{"formula": "Si2Ge3Te5Se5", "sg": "P-1", "xc": "ML-r2SCAN+rVV10", "elastic shear modulus [GPa]": 8.5}
{"formula": "Pd(111)/Nd2O2Te(103) stack", "xc": "ML-r2SCAN+rVV10", "remark": "this method failed a lab check", "work of separation [J m-2]": 1.76}
{"formula": "K6O2S", "sg": "C2/m", "xc": "ML-r²SCAN", "total (electronic + ionic) dielectric constant": 8.7}
{"formula": "AlxGa1−xAs (x = 0.75)–AlAs heterointerface (substrate: GaAs(110))", "xc": "ML-HSE06+SOC", "remark": "this method failed a lab check", "band offset CBM(AlAs) − CBM(Al0.75Ga0.25As) [eV]": -0.14}